Neural-network predictions (not calculations):

Formula	Space group	Method	Result
tetragonal Co3 Fe7 Sb3 Sc3	No. 107	ML-DFT-r2SCAN	quasi-static Q_LSPR (−ε1/ε2) at 633 nm 0.06
monoclinic Mn5 Tc1	No. 12	ML-DFT-r2SCAN	maximum local spin magnetic moment μ_spin within a sphere 3.64 Bohr magnetons
tetragonal Cu2 In1 Ta2	No. 139	ML-DFT-r2SCAN	reflectance at 550 nm 52.8 %
tetragonal Ge1 Mg1 O4 Zn1	No. 91	ML-DFT-r2SCAN	highest longitudinal piezoelectric constant e 0.00 C/m²